Rough figures, taken from calculations and perturbed at random

We ran approximate r2SCAN meta-GGA on Hf migration by the vacancy mechanism in Y2O3 (Ia-3) (bixbyite, on Y's site, paired with a vacancy of Y, charge -2) and found that its migration barrier (in all three dimensions) is 3.5 eV.

We ran approximate HSE06 hybrid DFT on a pair made of a La vacancy defect and a Si dopant on an Al site (VLa–SiAl) in rhombohedral AlLaO3 (remark: the host may rearrange around Si_Al–v_La(+2); a lower state of Si_Al–v_La(+2) may be missing) and found that its binding energy (positive if they attract) (Si_Al(+1) + v_La(+1) → Si_Al–v_La(+2)) is 0.38 eV.

We ran approximate HSE06 hybrid DFT on a pair made of a La dopant on a Zr site and a Ge dopant on a Zr site (LaZr–GeZr) in m-ZrO2 (remark: the host may rearrange around Ge_Zr–La_Zr(+1)) and found that its transition level above valence band (+1/0) is 0.74 eV.

When B on Be's site next to a vacancy of O in wurtzite BeO (P63mc) is calculated with approximate HSE06 hybrid DFT (remark: B_Be–v_O can rearrange into a lower defect), the transition level above valence band (+3/+1) is 3.28 eV.

When a pair made of a Zn vacancy defect and an In dopant on a Zn site (VZn–InZn) in B4 ZnO is calculated with approximate HSE06 hybrid DFT, the binding energy (positive if they attract) (Fermi level at the valence band's top) is -0.02 eV.

We ran approximate HSE06 hybrid DFT on a pair made of a Si vacancy defect and an O antisite on the N site (VSi–ON) in sinoite (Si2N2O) (remark: O_N–v_Si can rearrange into a lower defect; a lower state of v_Si(+1) may be missing; v_Si can rearrange into a lower defect) and found that its binding energy (positive if they attract) (Fermi level at the valence band's top) is 0.51 eV.

When a pair made of an O dopant on an As site and a Be dopant on an Al site (OAs–BeAl) in zinc-blende AlAs (F-43m) is calculated with approximate HSE06 hybrid DFT (remark: the host may rearrange around Be_Al–O_As(-2); at or just beyond a band edge in HSE06), the transition level above valence band (0/-2) is 2.19 eV.

We ran approximate HSE06 hybrid DFT on a pair made of the F interstitial and a Sn dopant on an In site (F_i–Sn_In) in ZnGaInO4 (P2/m) (modeled as an ordered alloy) (remark: Sn_In–F_i(0) is lower with its parts further apart; Sn_In–F_i can rearrange into a lower defect; F_i can rearrange into a lower defect) and found that its binding energy (positive if they attract) (between neutral defects) is 2.19 eV.

When a pair made of a Si dopant on a Ga site and a Cd dopant on a Ga site (SiGa–CdGa) in 3C-GaP is calculated with approximate HSE06 hybrid DFT, the binding energy (positive if they attract) (Cd_Ga(-1) + Si_Ga(+1) → Cd_Ga–Si_Ga(0)) is 0.81 eV.

When a pair made of the H interstitial and an Al dopant on a Si site (H_i–Al_Si) in 3C-SiC (F-43m) is calculated with approximate HSE06 hybrid DFT, the binding energy (positive if they attract) (Fermi level at mid-gap) is 0.93 eV.

We ran approximate HSE06 hybrid DFT on a pair made of a La dopant on a Hf site and a F dopant on an O site (LaHf–FO) in HfO2 (Pca21) and found that its transition level above valence band (+1/0) is 0.82 eV.

When a pair made of an In dopant on a Ga site and a Cd dopant on a Ga site (InGa–CdGa) in hexagonal GaN is calculated with approximate HSE06 hybrid DFT, the binding energy (positive if they attract) (between neutral defects) is -0.61 eV.